# Machine-learning estimates for real and hypothetical materials (not calculations)

Compound	Space group	System	Method	min(E_T − E_V, E_C − E_T) for the deepest defect level [eV]
orthorhombic K₄Cu₂Te₂S	Pbcn	substitutional Ru on the Cu site (Ru_Cu)	ML-r2SCAN, against HSE06's band edges	0.8
cubic Zn₃BeSe₄	P4̄3m	substitutional Mo on the Zn site (Mo_Zn)	ML-r2SCAN, against HSE06's band edges	1.2
SiO2	R-3c	interstitial Au	ML-r2SCAN, against HSE06's band edges	2.2
orthorhombic Rb₃TaTe₂S₂	Fmm2	substitutional N on the S site (N_S)	ML-r2SCAN+rVV10, against HSE06's band edges	0.8
alpha-bismuth tantalate	-	interstitial H atom (Hᵢ)	ML-r2SCAN, against HSE06's band edges	0.8
cubic diarsenic trisulfide	Fd3̄m	substitutional N on the S site (N_S)	ML-r2SCAN+rVV10, against HSE06's band edges	1.0
monoclinic CaY₂Te₄	P2/m	interstitial H atom (Hᵢ)	ML-r2SCAN+rVV10, against HSE06's band edges	0.37
monoclinic BaSn₂S₃	P2₁/m	interstitial Ni atom (Niᵢ)	ML-r2SCAN+rVV10, against HSE06's band edges	0.7
Sc3InO6	R-3	interstitial O	ML-r2SCAN, against HSE06's band edges	2.2
tetragonal ordered In₀.₅Al₀.₅P	P4̄m2	substitutional Pt on the In site (Pt_In)	ML-r2SCAN, against HSE06's band edges	1.0
rhombohedral Ca₄Ag₄BAs₃S₁₂	R3	substitutional P on the S site (P_S)	ML-r2SCAN, against HSE06's band edges	1.1
MgZrO3	R3c	interstitial H	ML-r2SCAN, against HSE06's band edges	1.9
orthorhombic B₃As₂P	Cmc2₁	interstitial H atom (Hᵢ)	ML-r2SCAN, against HSE06's band edges	0.7
orthorhombic LuNi₂O₅	Pbam	interstitial K atom (Kᵢ)	ML-r2SCAN, against HSE06's band edges	0.5
Mg3CdTe4	P-43m	interstitial Mn	ML-r2SCAN+rVV10, against HSE06's band edges	0.8
orthorhombic Ag₂IF	Cmce	substitutional O on the F site (O_F)	ML-r2SCAN+rVV10, against HSE06's band edges	0.6